# Neural-network predictions for possibly hypothetical materials (not first-principles results)

1. Hf2ZnSnN (P21/m): ML-r²SCAN+rVV10 √⟨v_F²⟩ 5.29 ×10⁵ m/s
2. Li₃AgS₂ (lithium silver sulfide) (Ibam, No. 72): ML-DFT (r2SCAN) ωLO,max 447 cm^-1
3. C3Sn (Pmmn): ML-DFT (r2SCAN) ε2 at 633 nm 5.8
4. Sn₈Sb (tin antimonide) (I4/mmm, No. 139): ML-DFT (r2SCAN) absorptive part of the interband relative permittivity at 1.5 eV 35.8
5. Nd1 O6 Sb1 Sr2 (Pm, No. 6), for T = 300 K: ML-DFT (r2SCAN) CV per unit volume 2.29 MJ/(m³ K)
6. As2 Ba3 Cu6 N6 Sr3 (P-3m1, No. 164): ML-DFT (r2SCAN) absorptive part of the interband relative permittivity at 1.25 eV 4.59
7. Na₂LaBiS₄ (sodium lanthanum bismuth sulfide) (P2/m, No. 10): ML-r²SCAN+rVV10 Debye temperature from the mean phonon frequency 298 K
8. Nb₃IrSe₅ (niobium iridium selenide) (P-62m, No. 189): ML-DFT (r2SCAN) CIELAB lightness L* 70.1
9. LaYSe2F2 (P4mm): ML-r²SCAN shifted to the HSE06 gap no(589 nm) 2.72
10. ScNi on Ge(110): ML-r²SCAN with HSE06 band edges (remark: this method failed a lab check) hole injection barrier 0.22 eV
11. CeNb₃Se₉ (cerium niobium selenide) (C2/m, No. 12): ML-r²SCAN+U incompressibility K 31 GPa
12. Zn₂MnWN₄ (zinc manganese tungsten nitride) (P-1, No. 2): ML-DFT (r2SCAN) saturation magnetic polarisation Js 0.000 T
13. CaSi2O5 (P-1), interstitial H, in the growth that favours it most: ML-r²SCAN with HSE06 band edges (remark: further charges may be stable) ΔEf(q = +1) with the Fermi energy at the VBM -1.95 eV
14. intermetallic VMn₂In₅ (I4/mmm, No. 139): ML-DFT (r2SCAN) B/G 1.76
15. O4 Se1 Te1 (P4₂/m, No. 84): ML-DFT (r2SCAN) refractive index n 2.06
16. SrCuYSe₃ (strontium copper yttrium selenide) (Cmcm, No. 63): ML-DFT (r2SCAN) cohesive energy per atom 4.71 eV per atom
17. cubic LaPd₃ (110) grown on tetragonal zinc tin arsenide (101): ML-r²SCAN+rVV10 minimum distance across the interface d_min 2.40 Å
18. CaMgB2O5 (R-3c): ML-DFT (r2SCAN) combined IR intensity of all vibrational modes 6720 km/mol
19. La1 Na1 Pb2 Se5 Sn1 (R3m, No. 160): ML-DFT (r2SCAN) ∂Eg/∂p -42 meV/GPa
20. Co12NiPd2Pt6W3 (Amm2): ML-DFT (r2SCAN) Fermi-level density of states 0.584 per eV per atom
21. Au6 Ca4 Ga2 Zn11 Zr2 (P-6m2, No. 187): ML-DFT (r2SCAN) localised surface plasmon Q factor (−ε1/ε2) for 633 nm light 0.32
22. intermetallic Ti₄VSc₅ (P4/mmm, No. 123): ML-DFT (r2SCAN) spin polarization at the Fermi level 1 %
23. Cd4BeSe5 (I-4), Tm on Cd's site, in the growth that favours it most: ML-r²SCAN+rVV10 with HSE06 band edges (remark: further charges may be stable) ΔEf(q = 0) with the Fermi energy at the VBM 1.57 eV
24. CaPr₂Fe₂O₇ (calcium praseodymium iron oxide) (P4₂/mnm, No. 136): ML-r²SCAN+U elastic tensor component C12 120 GPa